A fitted model's guesses for possibly hypothetical materials

ML-HSE06 + SOC run on Al0.875Ga0.125N/Cd0.1875Zn0.8125O on GaN(10−10) (remark: this method failed a lab check) finished: ΔEv (first layer relative to the second layer) = -0.61 eV
ML-HSE06 + SOC run on In0.25Al0.75As0.125P0.875/In0.3125Al0.6875As heterojunction, strained to In0.625Al0.375As (001) (remark: this method failed a lab check) finished: ΔEv (first layer relative to the second layer) = -0.20 eV
ML-HSE06 + SOC run on In0.0625Al0.9375As0.3125Sb0.6875/MgS0.3125Se0.5625Te0.125 heterojunction, strained to InP (110) (remark: this method failed a lab check) finished: ΔEv (first layer relative to the second layer) = 1.99 eV
ML-HSE06 + SOC run on Cd0.1875Mg0.8125Te/Cd0.5Mg0.5Te heterojunction, strained to CdTe (001) (remark: this method failed a lab check) finished: ΔEv (first layer relative to the second layer) = -0.20 eV
ML-HSE06 + SOC run on In0.75Al0.25As/In0.75Al0.25As0.25P0.75 heterojunction, strained to InP (001) (remark: this method failed a lab check) finished: ΔEv (first layer relative to the second layer) = 0.35 eV
ML-HSE06 + SOC run on InAs0.5P0.5/Hg0.125Zn0.1875Mg0.6875Se on In0.8125Al0.1875P(001) (remark: this method failed a lab check) finished: ΔEv (first layer relative to the second layer) = 1.16 eV
ML-HSE06 + SOC run on Al0.875Ga0.125As/In0.0625Al0.9375P heterojunction, strained to GaP0.625Sb0.375 (001) (remark: this method failed a lab check) finished: ΔEv (first layer relative to the second layer) = 0.36 eV
ML-HSE06 + SOC run on In0.75Ga0.25Sb/In0.1875Al0.3125Ga0.5Sb heterojunction, strained to In0.75Ga0.25Sb (001) (remark: this method failed a lab check) finished: ΔEv (first layer relative to the second layer) = 0.00 eV
ML-HSE06 + SOC run on In0.375Ga0.625As/In0.5Al0.1875Ga0.3125As heterojunction, strained to InAs (001) (remark: this method failed a lab check) finished: ΔEv (first layer relative to the second layer) = 0.16 eV
ML-HSE06 + SOC run on Al0.25Ga0.75As0.125Sb0.875/Hg0.125Zn0.375Cd0.5Se0.5625Te0.4375 heterojunction, strained to GaSb (001) (remark: this method failed a lab check) finished: ΔEv (first layer relative to the second layer) = 0.79 eV
ML-HSE06 + SOC run on Al0.9375Ga0.0625P0.75Sb0.25/In0.875Ga0.125P heterojunction, strained to InP (001) (remark: this method failed a lab check) finished: ΔEv (first layer relative to the second layer) = 0.26 eV
ML-HSE06 + SOC run on In0.5Ga0.5P/Al0.9375Ga0.0625As0.9375Sb0.0625 on GaP(110) (remark: this method failed a lab check) finished: ΔEv (first layer relative to the second layer) = -0.13 eV
ML-HSE06 + SOC run on Zn0.5Cd0.5Se/InP heterojunction, strained to InP (001) (remark: this method failed a lab check) finished: ΔEv (first layer relative to the second layer) = -0.36 eV
ML-HSE06 + SOC run on AlAs0.4375P0.5625/Al0.9375Ga0.0625As on GaAs(001) (remark: this method failed a lab check) finished: ΔEv (first layer relative to the second layer) = -0.23 eV
ML-HSE06 + SOC run on In0.1875Al0.6875Ga0.125N/Al0.5Ga0.5N heterojunction, strained to Al0.375Ga0.625N (0001) (remark: this method failed a lab check) finished: ΔEv (first layer relative to the second layer) = 0.12 eV
ML-HSE06 + SOC run on ZnTe/In0.75Al0.25As0.125P0.875 heterojunction, strained to InP (001) (remark: this method failed a lab check) finished: ΔEv (first layer relative to the second layer) = 0.56 eV
ML-HSE06 + SOC run on In0.25Ga0.75P0.375Sb0.625/In0.875Ga0.125As heterojunction, strained to In0.7Al0.3As (001) (remark: this method failed a lab check) finished: ΔEv (first layer relative to the second layer) = 0.35 eV
ML-HSE06 + SOC run on In0.3125Ga0.6875As/In0.75Ga0.25As0.125P0.875 on HgSe(001) (remark: this method failed a lab check) finished: ΔEv (first layer relative to the second layer) = 0.32 eV
ML-HSE06 + SOC run on In0.1875Al0.75Ga0.0625As/GaAs0.9375P0.0625 on AlAs(001) (remark: this method failed a lab check) finished: ΔEv (first layer relative to the second layer) = -0.36 eV
ML-HSE06 + SOC run on InAs0.9375Sb0.0625/In0.0625Al0.9375Sb heterojunction, strained to In0.375Ga0.625As (001) (remark: this method failed a lab check) finished: ΔEv (first layer relative to the second layer) = -0.30 eV
ML-HSE06 + SOC run on Ge/In0.625Ga0.375As heterojunction, strained to Ge (001) (remark: this method failed a lab check) finished: ΔEv (first layer relative to the second layer) = 0.31 eV
ML-HSE06 + SOC run on GaN/In0.125Al0.25Ga0.625N heterojunction, strained to In0.25Ga0.75N (0001) (remark: this method failed a lab check) finished: ΔEv (first layer relative to the second layer) = 0.11 eV
ML-HSE06 + SOC run on AlP/In0.3125Ga0.6875P heterojunction, strained to GaAs (001) (remark: this method failed a lab check) finished: ΔEv (first layer relative to the second layer) = -0.48 eV
ML-HSE06 + SOC run on ZnS0.6875Te0.3125/In0.25Ga0.75As heterojunction, strained to Al0.0625Ga0.9375As (001) (remark: this method failed a lab check) finished: ΔEv (first layer relative to the second layer) = -0.62 eV